CsNbTeCl4 [P-1] was studied in ML-r2SCAN+rVV10, where its hole effective mass equals 2.9 m_e.
SrSi10N14 [C2/m] was studied in ML-r²SCAN, where its hole effective mass equals 2.2 m_e.
Within ML-r2SCAN+U+rVV10, NaTi2Cl9 [P63/m] is found to have a hole effective mass of 4 m_e.
CsAgRuBr6 [P21] was studied in ML-r2SCAN+rVV10, where its hole effective mass equals 4 m_e.
Cs2BaTa2O7 [I4/mmm] was studied in ML-r2SCAN+rVV10, where its hole effective mass equals 4 m_e.
LiPdCrO4 [P63mc] was studied in ML-r2SCAN+U+rVV10, where its hole effective mass equals 6 m_e.
Within ML-r2SCAN+U, Gd2Lu2Mg4Mn3O16 [C2/m] is found to have a hole effective mass of 3.0 m_e.
PuAg2Bi2IrF16 [P-3m1] was studied in ML-r²SCAN, where its hole effective mass equals 12 m_e.